Output of a DFT surrogate for real and hypothetical materials (not simulated directly):

ML-r2SCAN+rVV10 run on tungsten (110) on a niobium carbide (001) substrate (remark: this method failed a lab check) finished: interface separation energy = 4.0 J m-2
ML-r2SCAN+rVV10 run on Ge2 P2 Zn1 (space group P-4, tetragonal) finished: valence-band hole effective mass = 0.4 m0
ML-r2SCAN+rVV10 with HSE06 band edges run on CuZn (110) on a lanthanum oxybromide (001) substrate finished: Ec − EF at the interface = 1.9 eV
ML-r2SCAN run on Ca2 Ga1 Hf3 N7 Sn1 (space group P1, triclinic) finished: incompressibility = 150 GPa
ML-r2SCAN+rVV10 with HSE06 band edges run on titanium (0001) on a ceria (111) substrate finished: Ec − EF at the interface = 0.7 eV
ML-r2SCAN with HSE06's shift run on glassy Hf26.6Al4.4Zr3.1O65.9 (remark: a learned potential made the glass; this method failed a lab check) finished: estimated Tauc gap = 5.4 eV
ML-r2SCAN+rVV10 with HSE06 band edges run on P42/mnm titanium dioxide (101) contacted by Fm-3m indium monotelluride (111) (remark: this method failed a lab check) finished: Ec − EF at the interface = 0.4 eV
ML-HSE06 on a learned potential's paths run on K2 O8 Rb1 Sc1 V2 (space group P-3m1, trigonal), Sc vacancy (Va(Sc)) diffusion, ion charge: 1, path: the easiest finished: migration energy barrier = 2.0 eV
ML-r2SCAN run on Zr in the Ni matrix (T = 400 K) finished: segregation free energy at grain boundaries (ΔF_seg) = -1.2 eV
ML-r2SCAN run on Pt2 Sb1 Sc1 (space group P63/mmc, hexagonal), neutral vacant Sc site, Sc-rich finished: defect formation energy = 3.5 eV
ML-r2SCAN run on Al2 F9 In1 (space group P321, trigonal), (01-11) surface finished: IP = 9.7 eV
an ML model of a dielectric-dependent hybrid + SOC run on K0.5Na0.5Ta0.5Sb0.5O3/BaZr0.5Sn0.5O3 on LaInO3(001) (remark: this method failed a lab check) finished: valence band step from BaZr0.5Sn0.5O3 to K0.5Na0.5Ta0.5Sb0.5O3 = 0.1 eV
an ML model of a dielectric-dependent hybrid + SOC run on junction between β-(AlxGa1−x)2O3 (x = 0.625) and β-(AlxGa1−x)2O3 (x = 0.25), pseudomorphic on β-Al0.75Ga1.25O3(010) (remark: this method failed a lab check) finished: valence band step from β-Al0.5Ga1.5O3 to β-Al1.25Ga0.75O3 = -0.1 eV
ML-r2SCAN with HSE06 band edges run on K2 O4 Rb2 Ru1 (space group C2/m, monoclinic), vacant Rb site, in the growth that favours it most (remark: further charges may be stable) finished: defect formation enthalpy with the Fermi energy at midgap = 0.5 eV
ML-r2SCAN+rVV10 run on Cd3 Rb4 Sn3 Te12 Tl2 (space group C2, monoclinic) finished: formation energy from the elements = -0.6 eV per atom
ML-r2SCAN with HSE06 band edges run on Ba2 Hf1 O4 (space group Pbam, orthorhombic), native O interstitial (remark: further charges may be stable) finished: (0/1-) thermodynamic transition level above the valence band edge = 1.8 eV